Machine-learning estimates, not calculations

a film of TaN (10-11) (P-62m) on Bi (01-12) (R-3m) was studied in ML-predicted r2SCAN+rVV10, where its work of separation equals 1.4 J/m².

a film of W2C (010) (Pbcn) on Ta2N (10-10) (P-31m) was studied in ML-predicted r2SCAN+rVV10, where its work of separation equals 6.9 J/m².

Within ML-predicted r2SCAN+rVV10, Im-3m Nb(100) on Pnma Ca3AsN(100) (remark: this method failed a lab check: work of separation) is found to have a work of separation of 1.7 J/m².

a film of Mo2B (001) (I4/mcm) on ThO2 (110) (Fm-3m) was studied in ML-predicted r2SCAN+rVV10 (remark: this method failed a lab check: work of separation), where its work of separation equals 1.2 J/m².

Within ML-predicted r2SCAN+rVV10, a film of BaZnF4 (010) (Cmc2_1) on KPrS2 (10-14) (R-3m) is found to have a work of separation of 0.6 J/m².

Ti2N (101) covered by Cr (110) was studied in ML-predicted r2SCAN+rVV10 (remark: this method has passed no lab check, and failed one on pairs that react), where its work of separation equals 3.1 J/m².

a film of Y5Ge3 (0001) (P6_3/mcm) on PbS (111) (Fm-3m) was studied in ML-predicted r2SCAN+rVV10 (remark: this method failed a lab check: work of separation), where its work of separation equals 2.1 J/m².

a film of Ba2Nb5O9 (001) (P4/mmm) on HfN (100) (Fm-3m) was studied in ML-predicted r2SCAN+rVV10, where its work of separation equals 1.5 J/m².

a film of HfGe2 (010) (Cmcm) on TaAs2 (20-1) (C2/m) was studied in ML-predicted r2SCAN+rVV10, where its work of separation equals 2.3 J/m².

a film of Ru2B3 (10-11) (P6_3/mmc) on CdSe (100) (F-43m) was studied in ML-predicted r2SCAN+rVV10 (remark: this method failed a lab check: work of separation), where its work of separation equals 1.5 J/m².

Within ML-predicted r2SCAN+rVV10, a film of Pt (110) (Fm-3m) on NiSi2 (110) (Fm-3m) is found to have a work of separation of 4.5 J/m².

CuPd(110) on TeO2(101) (paratellurite structure) was studied in ML-predicted r2SCAN+rVV10 (remark: this method failed a lab check: a work of adhesion's change between two substrates), where its work of separation equals 1 J/m².

HfSi2 (111) covered by Be (0001) was studied in ML-predicted r2SCAN+rVV10 (remark: this method has passed no lab check, and failed one on pairs that react), where its work of separation equals 2.2 J/m².

Within ML-predicted r2SCAN+rVV10, a film of TiB2 (0001) (P6/mmm) on 6H SiC (10-10) (remark: this method failed a lab check: work of separation) is found to have a work of separation of 5.8 J/m².

P6/mmm YGa2(0001) on I-42d CuInSe2(101) was studied in ML-predicted r2SCAN+rVV10 (remark: this method failed a lab check: work of separation), where its work of separation equals 2.7 J/m².

a film of Ti3InN (100) (Pm-3m) on Sb2Se3 (101) (Pnma) was studied in ML-predicted r2SCAN+rVV10 (remark: this method failed a lab check: work of separation), where its work of separation equals 2.1 J/m².